Surrogate-model predictions for real and hypothetical materials (not first-principles results):

[ML-DFT-HSE06] Cu6Ba4I3BrO8 (#1): predicted band gap = 1.8 eV